Machine-learning estimates, not calculations

{"compound": "4H-SiC", "space_group": "No. 186", "system": "S–Se complex (S_Si–Se_C)", "method": "ML-estimated hybrid DFT (HSE06)", "E_bind for S_Si^•• + Se_C^•• ⇌ (S_Si-Se_C)^•••• (positive means attraction) [eV]": -2.17}
{"compound": "monoclinic HfO2", "system": "Al–As complex (Al_Hf–As_Hf)", "method": "ML-predicted hybrid DFT (HSE06)", "E_bind for Al_Hf^• + As_Hf^• ⇌ (Al_Hf-As_Hf)^•• (positive means attraction) [eV]": 0.39}
{"compound": "h-BN", "system": "Cu on B's site next to Mg on B's site", "method": "estimated hybrid DFT (HSE06)", "E_bind for Fermi level at the valence band maximum (positive means attraction) [eV]": 1.15}
{"compound": "cubic diamond (C)", "system": "B–Cu complex (B_C–Cu_i)", "method": "ML-hybrid DFT (HSE06)", "E_bind for B_C′ + Cu_i^• ⇌ (B_C-Cu_i)^× (positive means attraction) [eV]": 1.64}
{"compound": "wurtzite AlN", "space_group": "P63mc", "system": "interstitial Mn next to interstitial Na", "method": "ML-hybrid DFT (HSE06)", "E_bind for Mn_i′ + Na_i^• ⇌ (Mn_i-Na_i)^× (positive means attraction) [eV]": 1.08}
{"compound": "theta-Al2O3", "space_group": "C2/m", "system": "Ga on Al's site next to interstitial vanadium (V, which isn't a vacancy)", "method": "surrogate hybrid DFT (HSE06)", "E_bind for Ga_Al^× + vanadium_i′ ⇌ (Ga_Al-vanadium_i)′ (positive means attraction) [eV]": 0.65}
{"compound": "wurtzite GaN", "system": "In–vacancy complex (In_Ga–V_N)", "method": "estimated hybrid DFT (HSE06)", "E_bind for neutral defects (positive means attraction) [eV]": 0.75}